Machine-learning estimates, not calculations

La2O3 (P-3m1), Co atom at an interstitial site carrying total charge +2, hexagonal by ML-HSE06 → migration barrier 0.92 eV
SiGe, interstitial Cr atom in the +3 charge state, ordered zinc-blende by surrogate HSE06 → long-range migration barrier 1.34 eV
rutile TiO2, P interstitial, q = -1 by ML-estimated r2SCAN → hopping barrier for long-range diffusion 1.34 eV
Al2O3 (C2/m), interstitial carbon diffusion, θ-phase, charge +4 by ML-r2SCAN → energy barrier for diffusion (excluding formation) 1.57 eV
AlN, Co in interstitial configuration [+2], wurtzite by estimated HSE06 → migration barrier 1.7 eV
zinc-blende ZnTe, Ag interstitial in the +2 charge state by ML-r2SCAN → migration energy 0.44 eV
SiC (F-43m), Fe migration by the vacancy mechanism, 3C, on C's site, paired with a vacancy of C, charge -2 by surrogate HSE06 → migration energy 4.49 eV
BeO, -2 state of Be-site Ge with an adjacent Be vacancy, wurtzite by ML-r2SCAN → long-range migration barrier 2.23 eV
LiTaO3 (R3c), Sb interstitial [+5], rhombohedral by ML-estimated HSE06 → migration energy 3.5 eV
YOF, substitutional La on the Y sublattice diffusing with a Y vacancy with charge -3, rhombohedral by surrogate r2SCAN → long-range migration barrier 3.24 eV
CaF2, interstitial Sb atoms carrying total charge -1, fluorite-type by ML-estimated r2SCAN → migration energy 0.71 eV
BN, diffusing Co interstitials [+1], zinc-blende by surrogate r2SCAN → energy barrier for diffusion (excluding formation) 1.42 eV
SnO (P4/nmm), S substituting O and migrating via a O vacancy, q = 0, tetragonal by estimated HSE06 → migration barrier 2.26 eV
zinc-blende AlAs, +2 state of the interstitial Be atom by ML-r2SCAN → rate-limiting migration barrier 0.56 eV
Si3N4 (P63/m), interstitial Lu in charge state +3, β-phase by ML-HSE06 → diffusion barrier 0.39 eV
zinc-blende ZnS, interstitial As atoms carrying total charge +1 by surrogate r2SCAN → migration energy 0.82 eV
GeO2 (P3121), interstitial Se [+2], α-quartz by surrogate HSE06 → hopping barrier for long-range diffusion 1.09 eV
hafnon, HfSiO4, diffusing Ag interstitials in the -1 charge state by ML-predicted r2SCAN → hopping barrier for long-range diffusion 0.22 eV
Si, Ga_Si bound to a nearest-neighbour Si vacancy in charge state -2, diamond-cubic by surrogate r2SCAN → migration barrier 1.18 eV
InP (F-43m), migration of interstitial Ti, zinc-blende, charge 0 by ML-predicted HSE06 → migration barrier 1.23 eV
zinc-blende cadmium telluride, interstitial vanadium diffusion, q = +4 by estimated r2SCAN → migration barrier 1.3 eV
fluorite-type NiSi2, substitutional As on the Ni sublattice diffusing with a Ni vacancy by ML-r2SCAN → migration barrier 2.95 eV
HfO2, interstitial N atom [+3], polar orthorhombic by ML-r2SCAN → migration enthalpy 0.94 eV
Sc2O3, +3 state of the As interstitial, bixbyite by estimated HSE06 → kinetic barrier to long-range diffusion 1.98 eV
LaAlO3, Ge_i in charge state +4, rhombohedral by surrogate r2SCAN → migration barrier 2 eV
GaP, Zr_Ga-V_Ga pair, q = -2, zinc-blende by ML-predicted r2SCAN → migration barrier 2.16 eV
rutile SnO2, Pt(i) with charge +1 by ML-estimated r2SCAN → migration barrier 0.71 eV
zircon, ZrSiO4, interstitial Cl, q = +3 by estimated r2SCAN → migration barrier 1.13 eV
Ge (Fd-3m), Re migration by the vacancy mechanism, diamond-cubic, on Ge's site, paired with a vacancy of Ge, charge 0 by surrogate HSE06 → diffusion barrier 1.72 eV
TaC (Fm-3m), Ag migration by the vacancy mechanism, rock-salt, on C's site, paired with a vacancy of C by surrogate r2SCAN → long-range migration barrier 4.24 eV
Cu2O (Pn-3m), Sb_int(-1), cuprite by ML-estimated HSE06 → activation energy for migration 0.53 eV
GaN (P63mc), Mn migration by the interstitial mechanism, wurtzite, charge +3 by surrogate r2SCAN → migration barrier 1.29 eV